Estimates, from a fitted model

Columns: ML-estimated stiffness coefficient C11 [GPa]; ML-estimated thermal conductivity [W/(cm K)]; ML-estimated volume per atom V₀ [Å³]; ML-estimated linear thermal expansion coefficient [10⁻⁶ K⁻¹]; ML-estimated melting temperature [kelvin]
Ru0.59Au0.41: 356, 0.40, 15.03, 9.3, 1661
MgSb2: 43.2, 0.033, 30.4, 7.3, 826
LaBr0.45Cl2.55 (P63/m, no. 176): 62, 0.012, 27.4, 22.7, 1110
Fe0.57Ni0.43: 196, 0.72, 11.65, 11.7, 1454
Mg4Br6O19: 74, 0.022, 14.45, 36.0, 638
W0.84Al0.16: 435, 0.24, 15.58, 5.9, 2630
KRb2BiBr6: 26.8, 0.0036, 38.2, 33.4, 839
TiPdCr: 233, 0.14, 14.68, 11.1, 1594